Surrogate-model predictions

estimated r2SCAN+rVV10 gives Fm-3m SrF2(110) on P-4m2 Ga2AsP(100) [zincblende (110)] a separation work of 0.81 J m⁻².
estimated r2SCAN+rVV10 predicts that the cubic TmIn3(100)/cubic YMg(110) interface has a separation work of 2.12 J m⁻².
estimated r2SCAN+rVV10 predicts that the hexagonal PtSn(10-10)/tetragonal Ag2ZnSnS4(103) interface (remark: this method failed a lab check: work of separation) has a separation work of 1.02 J m⁻².
estimated r2SCAN+rVV10 predicts that the cubic AuZn(110)/rhombohedral MgCN2(01-12) interface (remark: this method failed a lab check: work of separation) has a separation work of 0.58 J m⁻².
estimated r2SCAN+rVV10 predicts that the tetragonal HfH2(101)/hexagonal Os(0001) interface has a separation work of 3.85 J m⁻².
estimated r2SCAN+rVV10 predicts that the tetragonal Sr3SiO5(100)/tetragonal K2PtCl4(201) interface has a separation work of 0.67 J m⁻².
estimated r2SCAN+rVV10 predicts that a film of Be(0001) on ZrO2(100) (polar orthorhombic hafnia structure) (remark: this method failed a lab check: a work of adhesion's change between two substrates) has an ideal work of separation (W_sep) of 1.4 J m⁻².
estimated r2SCAN+rVV10 predicts that a film of CuAu(101) on B-terminated MoB2(0001) (rhombohedral MoB2 structure) (remark: this method has passed no lab check, and failed one on pairs that react) has an ideal work of separation (W_sep) of 2.59 J m⁻².
estimated r2SCAN+rVV10 predicts that the W(110) [Im-3m]/tetragonal CuInS2(103) interface (remark: this method failed a lab check: work of separation) has a separation work of 2.6 J m⁻².
estimated r2SCAN+rVV10 gives the cubic Nb3Al2C(110)/cubic PbS(110) interface (remark: this method failed a lab check: work of separation) a separation work of 1.86 J m⁻².
estimated r2SCAN+rVV10 gives the tetragonal CuGaS2(101)/cubic AlAs(110) interface a separation work of 1 J m⁻².
estimated r2SCAN+rVV10 predicts that the cubic Ir(100)/rhombohedral Ba2BiSbO6(01-12) interface (remark: this method failed a lab check: work of separation) has a separation work of 1.02 J m⁻².
estimated r2SCAN+rVV10 gives the trigonal Ta2N(0001)/hexagonal Nb2AlC(0001) interface a separation work of 5.99 J m⁻².
estimated r2SCAN+rVV10 gives the cubic LuPd(111)/cubic Rb2Se(111) interface (remark: this method failed a lab check: work of separation) a separation work of 0.57 J m⁻².
estimated r2SCAN+rVV10 gives Fm-3m HoTe(100) on Immm CsS(011) (remark: this method failed a lab check: work of separation) a separation work of 0.3 J m⁻².
estimated r2SCAN+rVV10 predicts that Pm-3m MgAu(110) on P63mc CuI(11-20) (remark: this method failed a lab check: work of separation) has a separation work of 0.69 J m⁻².
estimated r2SCAN+rVV10 predicts that Fm-3m Ir(111) on I41/amd Zr9S2(101) has a separation work of 5.19 J m⁻².
estimated r2SCAN+rVV10 gives Fm-3m CaTe(100) on P42/mnm ZnF2(100) a separation work of 0.65 J m⁻².
estimated r2SCAN+rVV10 predicts that Fm-3m ScB12(110) on Pm-3n Cr3Si(110) has a separation work of 6.09 J m⁻².
estimated r2SCAN+rVV10 predicts that the tetragonal Nb4O5(100)/cubic VTc(110) interface has a separation work of 3.93 J m⁻².
estimated r2SCAN+rVV10 predicts that I4/mmm MoSi2(001) on Fm-3m K2SiF6(110) (remark: this method failed a lab check: work of separation) has a separation work of 0.35 J m⁻².
estimated r2SCAN+rVV10 predicts that the tetragonal WSi2(001)/tetragonal RbN3(001) interface (remark: this method failed a lab check: work of separation) has a separation work of 1.01 J m⁻².
estimated r2SCAN+rVV10 predicts that the cubic YSb(100)/orthorhombic PtSi(100) interface has a separation work of 1.59 J m⁻².
estimated r2SCAN+rVV10 gives the cubic TbZn(110)/cubic AuZn(110) interface a separation work of 2.47 J m⁻².